Rough figures, taken from calculations and perturbed at random

S on the C sublattice immediately neighbouring one Mg atom in place of a host Si atom in 4H-SiC (space group P63mc) was studied in approximate HSE06, where its fixed-charge binding energy (q = 0) equals 2.54 eV.
La on the Hf sublattice immediately neighbouring In on the Hf sublattice in baddeleyite-type HfO2 was studied in approximate HSE06 (remark: the host may rearrange around In_Hf–La_Hf(0)), where its binding energy with pair and constituents neutral equals 0.96 eV.